Task: estimate the ML-r2SCAN result for CuAgSn (space group P63/mmc).
Answer: predicted band gap 0.00 eV

Q: What does ML-r2SCAN+rVV10 with HSE06 band edges give for Mo(110) on YAlO3(010) (orthorhombic perovskite structure)?
A: The electron barrier is 3.52 eV.

Task: estimate the ML-r2SCAN+rVV10 result for P6_3/mmc WS2(0001) covered by P4/nmm BiOI(001) (remark: this method failed a lab check).
Answer: work of separation 0.26 J/m²

Task: estimate the ML-HSE06 result for orthorhombic cesium sulfate.
Answer: electronic permittivity 2.43